Neural-network predictions for possibly hypothetical materials (not first-principles results).

Formula  Symmetry  System  Method  Remark  Result
cobalt (0001) coating on Sr-terminated strontium hafnate (010) (orthorhombic perovskite structure)  -  -  ML-r²SCAN+rVV10 with HSE06 band edges  -  electron barrier height 2.30 eV
Y2Ti3O9  P21  -  ML-r2SCAN meta-GGA  -  hole effective mass mp* 5.5 m0
NiGa2TiO6  R3  -  ML-r²SCAN+U  -  effective mass of electrons 6.1 m0
tetragonal Nb5As4  I4/m  -  ML-r2SCAN meta-GGA  -  elastic shear modulus 70 GPa
non-crystalline Ga–As–Te (47 at.% Ga, 15 at.% As and 38 at.% Te)  -  -  ML-r²SCAN+rVV10  a learned potential made the glass  formation energy relative to the pure elements -0.24 eV atom⁻¹
hexagonal AuGa  P63/mmc  -  ML-r2SCAN meta-GGA  -  estimated Eg 0.00 eV
neodymium oxybromide (001) [P4/nmm] on an AlInN2 (100) [Pmc21] [wurtzite (11-20)] substrate  -  -  ML-r²SCAN+rVV10 with HSE06 band edges  4f levels left out  VBO (NdOBr relative to AlInN2) -2.26 eV
non-crystalline strontium calcium oxide (Sr0.77Ca0.23O)  -  -  ML-r2SCAN meta-GGA  a learned potential made the glass  ε(0) 13.8
amorphous Sb26S15Se39Te20  -  -  ML-r2SCAN meta-GGA  a learned potential made the glass  ε(0) 27.2
rhombohedral Pb6Cu2S7(10-11)  R-3  -  ML-r²SCAN+rVV10  -  ionization potential (IP) 4.51 eV
tetragonal SrCu9Sn4  I4/mcm  -  ML-r2SCAN meta-GGA  -  elastic shear modulus 52 GPa
Fm-3m NaCl(100) on F-43m ZnTe(110)  -  -  ML-r²SCAN+rVV10 with HSE06 band edges  -  VBO (NaCl relative to ZnTe) -2.85 eV
calcium manganite (010) [Pnma]/CsAuCl3 (001) [I4/mmm]  -  -  ML-r²SCAN+rVV10  this method failed a lab check  separation work 0.58 J/m^2
rhombohedral calcium metagermanate (CaGeO3)  R-3  (0001) surface  ML-r2SCAN meta-GGA  -  ionization potential (IP) 3.75 eV
triclinic ZnAgCuF6  P-1  -  ML-HSE06 hybrid DFT  -  estimated Eg 2.22 eV
Li2O2  P-62m  -  ML-r2SCAN meta-GGA  without LO-TO splitting  maximum zone-center phonon frequency (no LO-TO splitting) 912 cm⁻¹
β-(In0.125Ga0.875)2O3/β-(Al0.375Ga0.625)2O3 interface on β-AlIn0.25Ga0.75O3(010)  -  -  an ML model of a dielectric-dependent hybrid with spin–orbit coupling  this method failed a lab check  VBO (β-In0.25Ga1.75O3 relative to β-Al0.75Ga1.25O3) -0.05 eV
orthorhombic dipotassium pentaselenide (K2Se5)  P212121  -  ML-r²SCAN+rVV10  -  hole effective mass mp* 2.36 m0
ordered inverse spinel magnesium gallium oxide  P4122  substitutional Mn on the Mg site, in the growth regime where the defect forms most readily  ML-r²SCAN with HSE06 band edges  further charges may be stable  ΔHf (EF = E_VBM + Eg/2) -0.78 eV
orthorhombic ZnNpO4  Cmmm  -  ML-r2SCAN meta-GGA  -  elastic shear modulus 51 GPa
Na2GeS3  Cmc21  (110) surface  ML-r2SCAN meta-GGA  -  surface energy γ 0.29 J/m^2
cubic cadmium(II) selenide (CdSe)  F-43m  Zn interstitial  an ML model of the study of a defect (r²SCAN, against HSE06's band edges)  further charges may be stable  defect formation energy for a midgap Fermi level, minimized over the allowed atomic chemical potentials 0.39 eV
tetragonal Li2CdGeS4  I-4  vacant Li site, in the growth regime where the defect forms most readily  ML-r²SCAN with HSE06 band edges  further charges may be stable  ΔHf (EF = E_VBM + Eg/2) 0.47 eV
film of titanium aluminide on cadmium sulfide (0001)  -  -  ML-r2SCAN meta-GGA  -  γ_int -0.45 J/m^2
HfOS  P213  Br on S's site  ML-HSE06 hybrid DFT  further charges may be stable  ε(+/0) − Ev 3.92 eV
rhombohedral ZnBe4PoTe4  R3m  H interstitial  an ML model of the study of a defect (r²SCAN, against HSE06's band edges)  further charges may be stable  defect formation energy for a midgap Fermi level, minimized over the allowed atomic chemical potentials 1.33 eV
tetragonal K4IrO4  I4/m  -  ML-HSE06 hybrid DFT  -  estimated Eg 2.59 eV
non-crystalline GaBPZrOx (Ga:B:P:Zr = 44:25:21:10)  -  -  ML-r²SCAN with HSE06's shift  a learned potential made the glass; this method failed a lab check  estimated Tauc gap energy ET 5.52 eV
Sr24Zr5VO36  P-1  -  ML-HSE06 hybrid DFT  -  estimated Eg 3.10 eV
orthorhombic LaSc4Au5  Amm2  -  ML-r²SCAN+rVV10  -  estimated Eg 0.00 eV
amorphous As78Sc22 oxynitride with 7% N  -  -  an ML model of a learned potential  -  density 3.74 g cm⁻³
triclinic AlPt15TaBi7  P1  -  ML-r2SCAN meta-GGA  -  K0 114 GPa